Fe [P4_132], single rhodium impurity atom / ML-DFT-r2SCAN / heat of solution from its element: -0.2 eV
ZrSiSe/1L-PbI2 contact / ML-r2SCAN+rVV10 / unrelaxed work of separation: 0.2 J/m²
Pt2RhAl3 [P4/mmm] / ML-DFT-r2SCAN / plasma frequency: 6.5 eV
Ba3Pt deposited on a-HfO2 / ML-DFT-r2SCAN (remark: a learned potential made the glass) / unrelaxed work of separation: 2.1 J/m²
SrSnO3/Sr0.5Ca0.5ZrO3, strained to K0.5Na0.5TaO3 (001) / an ML model of a dielectric-dependent hybrid with spin–orbit coupling (remark: this method failed a lab check) / hole barrier from the first layer into the second: -0.3 eV
beta-W, single astatine impurity atom / ML-DFT-r2SCAN / heat of solution from its element: 4.4 eV
Na(110) on HfC(110) (rock salt structure) / ML-r2SCAN+rVV10 (remark: this method failed a lab check) / work of separation: 1.8 J/m²
Ir6Cr4CN [P6_3/mmc], neutral V_N, N-rich / ML-DFT-r2SCAN / formation energy: 1.4 eV